Surrogate-model predictions for materials that may not exist (not calculations).

With ML-DFT (r2SCAN), we obtain for Ba7Sr18VSn7O41 (space group No. 44) a high-frequency dielectric constant of 3.83.